# Properties predicted by machine learning

We ran ML-r²SCAN on H1 Mg1 O8 P2 Rb3 (P-1) and found that its elastic constant (C11) is 76 GPa. When Ca3Zn9In2 (Immm) is calculated with ML-r²SCAN, the elastic constant (C11) is 103 GPa. We ran ML-r²SCAN on the Zr-Pd-Au compound ZrPd2Au (I4/mmm) and found that its elastic constant (C11) is 243 GPa. When the La-Ni-Ga compound La2NiGa2 (C2/m) is calculated with ML-r²SCAN, the elastic constant (C11) is 77 GPa. When Br12 Mo1 O1 Se2 W2 (P21) is calculated with ML-r2SCAN+rVV10, the elastic constant (C11) is 28 GPa. We ran ML-r2SCAN+rVV10 on Hf1 P2 Se3 Y6 (C2/m) and found that its elastic constant (C11) is 154 GPa. When the V-Sr-Fe-Ga compound VSrFeGa (F-43m) is calculated with ML-r²SCAN, the elastic constant (C11) is 95 GPa. When Nb8Pd (I4/mmm) is calculated with ML-r²SCAN, the elastic constant (C11) is 262 GPa. We ran ML-r²SCAN on Sr2Ni4GaSi3 (Fmmm) and found that its elastic constant (C11) is 163 GPa. We ran ML-r2SCAN+rVV10 on C5H4NBr3 (C2/m) and found that its elastic constant (C11) is 20 GPa. We ran ML-r²SCAN on the Ta-Co-Sn compound TaCoSn (F-43m) and found that its elastic constant (C11) is 342 GPa. We ran ML-r²SCAN on the V-Zn-Al compound V3ZnAl (P21/m) and found that its elastic constant (C11) is 233 GPa. When the Y-Sc-Pt-In compound YScPt4In2 (P-6m2) is calculated with ML-r²SCAN, the elastic constant (C11) is 207 GPa. When Ag4 Ni10 P6 Sb1 Zn1 (Pmmm) is calculated with ML-r²SCAN, the elastic constant (C11) is 220 GPa. When C4 P1 Zr8 (R-3m) is calculated with ML-r²SCAN, the elastic constant (C11) is 299 GPa. We ran ML-r²SCAN on As2 Co3 Hf3 Si1 (P-62m) and found that its elastic constant (C11) is 306 GPa.